Estimated by a model fitted to DFT

Q: What does estimated r2SCAN+rVV10 give for a film of Bi$_{2}$Ir$_{2}$O$_{7}$(111) on InTe(111)?
A: The work of separation W$_{sep}$ is 1.51 J/m2.

Q: What does estimated r2SCAN+rVV10 give for a film of YbPd(110) on CaMg$_{2}$Sb$_{2}$(10-11) (remark: this method failed a lab check: work of separation)?
A: The work of separation W$_{sep}$ is 1.1 J/m2.

Task: estimate the estimated r2SCAN+rVV10 result for ThO$_{2}$(110) (fluorite type) covered by Bi(0001) (remark: this method failed a lab check: a work of adhesion's change between two substrates).
Answer: work of separation W$_{sep}$ 0.52 J/m2

Q: What does estimated r2SCAN+rVV10 give for a film of ZrSe$_{2}$(0001) on Rb$_{2}$Te(111)?
A: The work of separation W$_{sep}$ is 0.26 J/m2.

Task: estimate the estimated r2SCAN+rVV10 result for a film of TaN(11-20) (P-62m) on RbErS$_{2}$(10-14) (remark: this method failed a lab check: work of separation).
Answer: work of separation W$_{sep}$ 0.66 J/m2

Task: estimate the estimated r2SCAN+rVV10 result for a film of Pt$_{2}$B(0001) on Ba$_{5}$Nb$_{4}$O$_{15}$(0001) (remark: this method failed a lab check: work of separation).
Answer: work of separation W$_{sep}$ 0.75 J/m2

Q: What does estimated r2SCAN+rVV10 give for a film of Zr(10-10) on CrB(111)?
A: The work of separation W$_{sep}$ is 4.5 J/m2.

Q: What does estimated r2SCAN+rVV10 give for a film of Lu(10-10) on Ge(111) (remark: this method failed a lab check: work of separation)?
A: The work of separation W$_{sep}$ is 2.87 J/m2.